Estimates, from a fitted model

# ML-estimated Debye temperature [K]; ML-estimated volume per atom [Å³]
La4Rh2O = 170 24.5
HfSiPt$_{3}$ = 267 15.58
Co0.74Ni0.26Sb3 = 288 22.9
FePd$_{8}$ = 290 14.49
LaRu$_{4}$Sb$_{5.52}$Bi$_{6.48}$ = 222 24.8
Pr$_{0.9}$Fe$_{3.76}$Pd$_{0.24}$Sb$_{12}$ = 293 22.4
Ba2InRuS6 = 243 24.2
PtAs$_{3}$ = 319 19.39
Mn$_{2}$Sn$_{2}$ = 295 18.71
Sr$_{2}$Ni$_{3}$Mo$_{4}$C$_{3}$ = 350 14.99
Li$_{0.6}$Sn$_{1.96}$Ge$_{0.04}$As$_{2}$ = 233 25.6
Pb$_{0.41}$Sn$_{0.8}$Se$_{0.2}$S$_{0.59}$ [#225] = 173 26.7
Co(BiS$_{2}$)$_{2}$ = 202 22.8
Bi$_{0.97}$In$_{0.03}$ = 116 33.6
PdSe$_{2}$O$_{7}$ = 241 14.34
Ta$_{2}$V$_{1.46}$Si$_{2.54}$ = 467 14.47
LuAlCu4 = 313 14.61
NbTaZrMn [Im-3m] = 269 17.74
NbRhAs = 310 15.14
Ca5Cd3 [I4/mcm] = 211 32.8
LaYSi = 276 27.6
BaAl$_{2}$Pt$_{2}$ = 224 21.5
VNi$_{2}$Ge = 266 12.12
Fe$_{2}$AgBr$_{5}$ = 138 26.8